calcium yttrium silver sulfide Ca$_2$YAgS$_4$ (P2/m, no. 10)
functional: ML-r²SCAN shifted to the HSE06 gap
refractive index n (λ = 589 nm): 2.45

sodium lanthanum plutonium selenide Na$_3$La$_2$PuSe$_6$ (P1, no. 1)
functional: ML-r²SCAN shifted to the HSE06 gap
refractive index n (λ = 589 nm): 2.33

C$_{12}$H$_{19}$NY$_4$ (R3, no. 146)
functional: ML-r²SCAN+rVV10 shifted to the HSE06 gap
refractive index n (λ = 589 nm): 1.97

C$_{14}$H$_{17}$ClO$_3$S (P2$_1$, no. 4)
functional: ML-r²SCAN+rVV10 shifted to the HSE06 gap
refractive index n (λ = 589 nm): 1.74

GaNpO$_4$ (Cm, no. 8)
functional: an ML model of an independent-particle absorption spectrum (r²SCAN, shifted to HSE06's gap)
refractive index n (λ = 589 nm): 2.18

NiCrAs$_2$O$_8$ (P2$_1$/m, no. 11)
functional: ML-r²SCAN+U shifted to the HSE06 gap
refractive index n (λ = 589 nm): 2.18

NpI$_2$Br (C2/m, no. 12)
functional: ML-r²SCAN+rVV10 shifted to the HSE06 gap
refractive index n (λ = 589 nm): 2.15

potassium thallium nickel fluoride KTlNiF$_6$ (P$\bar{3}$1c, no. 163)
functional: ML-r²SCAN+U shifted to the HSE06 gap
refractive index n (λ = 589 nm): 1.53

CdAu2F8 (P4/mcc)
functional: ML-r²SCAN shifted to the HSE06 gap
refractive index n (λ = 589 nm): 1.69

Ag$_3$RbTeS (P$\bar{1}$, no. 2)
functional: ML-r²SCAN shifted to the HSE06 gap
refractive index n (λ = 589 nm): 2.92

rubidium cadmium iodide RbCdI$_3$ (Pnma, no. 62)
functional: ML-r²SCAN+rVV10 shifted to the HSE06 gap
refractive index n (λ = 589 nm): 2.15

lanthanum telluride La$_2$Te$_3$ (Fddd, no. 70)
functional: ML-r²SCAN+rVV10 shifted to the HSE06 gap
refractive index n (λ = 589 nm): 3.40

Na2BrCl (P3m1)
functional: ML-r²SCAN shifted to the HSE06 gap
refractive index n (λ = 589 nm): 1.61

Cd6Se5Te (C2/m)
functional: ML-r²SCAN shifted to the HSE06 gap
refractive index n (λ = 589 nm): 3.41

Na6PdBr8 (Fm-3m)
functional: ML-r²SCAN shifted to the HSE06 gap
refractive index n (λ = 589 nm): 1.86

P$_{18}$H$_{22}$N$_2$O$_{10}$ (P$\bar{1}$, no. 2)
functional: ML-r²SCAN+rVV10 shifted to the HSE06 gap
refractive index n (λ = 589 nm): 1.92

Tl4CrI6 (P4/mmm)
functional: ML-r²SCAN+U+rVV10 shifted to the HSE06 gap
refractive index n (λ = 589 nm): 2.47

Mg4GeS6 (Cc)
functional: ML-r²SCAN+rVV10 shifted to the HSE06 gap
refractive index n (λ = 589 nm): 2.19

sodium lead mercury chloride Na$_2$PbHgCl$_6$ (R3, no. 146)
functional: ML-r²SCAN+rVV10 shifted to the HSE06 gap
refractive index n (λ = 589 nm): 1.96

LuO$_2$H$_2$Cl (P2$_1$/m, no. 11)
functional: ML-r²SCAN+rVV10 shifted to the HSE06 gap
refractive index n (λ = 589 nm): 1.85

Bi$_2$SiS$_6$ (C2/c, no. 15)
functional: ML-r²SCAN+rVV10 shifted to the HSE06 gap
refractive index n (λ = 589 nm): 3.14

CaTa2S6 (C2/m)
functional: ML-r²SCAN+rVV10 shifted to the HSE06 gap
refractive index n (λ = 589 nm): 3.40

CoB$_2$F$_9$ (C2/m, no. 12)
functional: ML-r²SCAN+U shifted to the HSE06 gap
refractive index n (λ = 589 nm): 1.52

yttrium copper oxide YCu$_2$O$_4$ (C2/c, no. 15)
functional: ML-r²SCAN+U
refractive index n (λ = 589 nm): 2.86